| Formula | Symmetry | Theory | Estimated bandgap energy [eV] |
|---|---|---|---|
| triclinic Ti6H20CuN2O12 | P-1 | ML-r2SCAN+U+rVV10 | 1.2 |
| K2LiCuTe2 | Ibam | ML-r2SCAN+rVV10 | 2.0 |